Machine-learning estimates, not calculations

crystal; method; remark; work of separation W_sep [J/m²]
R-3m Sb2Te3(0001) on P63/mmc K3As(0001); ML-estimated r²SCAN+rVV10; -; 0.45
P63/mmc InSe(0001) on R-3m RbYS2(0001); ML-estimated r²SCAN+rVV10; -; 0.23
HgCdTe2(001) [P-4m2] [zincblende (100)] covered by Cu(100) [Fm-3m]; ML-estimated r²SCAN+rVV10; this method failed a lab check: work of separation; 1.18
YGe(001) [Cmcm] covered by HoTe(100) [Fm-3m]; ML-estimated r²SCAN+rVV10; -; 1.11
GaAsO4(0001) [P3_121] covered by Re(0001) [P6_3/mmc]; ML-estimated r²SCAN+rVV10; this method failed a lab check: work of separation; 1.99
TaN(10-10) [P-62m] covered by Nb(111) [Im-3m]; ML-estimated r²SCAN+rVV10; -; 4.86
Ag(111) [Fm-3m] covered by TmIn3(100) [Pm-3m]; ML-estimated r²SCAN+rVV10; -; 1.89
CuCrO2(1-102) [R-3m] covered by PtSe2(0001) [P-3m1]; ML-estimated r²SCAN+rVV10; this method failed a lab check: work of separation; 0.5
Pm-3n V3Sn(111) on R-3m RbTmS2(0001); ML-estimated r²SCAN+rVV10; this method failed a lab check: work of separation; 0.41
Ca3Ti2O7(100) [Cmc2_1] covered by TiGa3(001) [I4/mmm]; ML-estimated r²SCAN+rVV10; this method failed a lab check: work of separation; 2.14
AuSn4(010) [Ccce] covered by NbPd3(101) [I4/mmm]; ML-estimated r²SCAN+rVV10; -; 2.83
Y3Ge5(010) [Fdd2] covered by TiSe(10-10) [P6_3/mmc]; ML-estimated r²SCAN+rVV10; -; 1.17
LaMg2(100) [Fd-3m] covered by Ir3Ge7(100) [Im-3m]; ML-estimated r²SCAN+rVV10; -; 2.79
Fm-3m Al(110) on Pnnm Bi2O2S(021); ML-estimated r²SCAN+rVV10; this method failed a lab check: work of separation; 1.34
TiB(001) [Pnma] covered by TiRe(100) [Pm-3m]; ML-estimated r²SCAN+rVV10; -; 7.9
ZrW2(110) [Fd-3m] covered by Nb(100) [Im-3m]; ML-estimated r²SCAN+rVV10; -; 5.17
Cu3Al(021) [Pmmn] covered by CuMnAs(001) [P4/nmm]; ML-estimated r²SCAN+rVV10; -; 3.12
Im-3m W(111) on Pm-3m ScPt(110); ML-estimated r²SCAN+rVV10; -; 3.57
SrCu2O2(101) [I4_1/amd] covered by MgCl2(0001) [P-3m1]; ML-estimated r²SCAN+rVV10; -; 0.31
V2AlC(0001) [P6_3/mmc] covered by RuAl(100) [Pm-3m]; ML-estimated r²SCAN+rVV10; -; 6.15
Cmcm LaRh(010) on C2/m Ni3Sn4(100); ML-estimated r²SCAN+rVV10; -; 2.16
Co(100) [Fm-3m] covered by TaSe3(10-2) [P2_1/m]; ML-estimated r²SCAN+rVV10; -; 2.08
Fm-3m Cu(111) on R-3m MgCN2(01-12); ML-estimated r²SCAN+rVV10; this method failed a lab check: work of separation; 0.63
SnTe(110) [Fm-3m] covered by Nb5Si3(110) [I4/mcm]; ML-estimated r²SCAN+rVV10; this method failed a lab check: work of separation; 2.5
Zn(0001) on top of N-terminated Ti3AlN(001); ML-estimated r²SCAN+rVV10; this method has passed no lab check, and failed one on pairs that react; 1.93
RuAs2(101) [Pnnm] covered by FeRh(100) [Pm-3m]; ML-estimated r²SCAN+rVV10; this method failed a lab check: work of separation; 3.27
CoPt(001) [P4/mmm] covered by NiAl(110) [Pm-3m]; ML-estimated r²SCAN+rVV10; -; 3.88
La2O2S(0001) [P-3m1] covered by CaAgAs(0001) [P-62m]; ML-estimated r²SCAN+rVV10; -; 0.72
Ba3MgNb2O9(01-11) [P-3m1] covered by Cr(110) [Im-3m]; ML-estimated r²SCAN+rVV10; this method failed a lab check: work of separation; 2.23
K3P(10-10) [P6_3/mmc] covered by Ta2O5(100) [C2/c]; ML-estimated r²SCAN+rVV10; -; 0.77
Fm-3m LaSb(100) on Fd-3m Pd13Te3(100); ML-estimated r²SCAN+rVV10; -; 2.34
P-62m TaN(10-10) on Fm-3m NiO(100); ML-estimated r²SCAN+rVV10; this method failed a lab check: work of separation; 1.75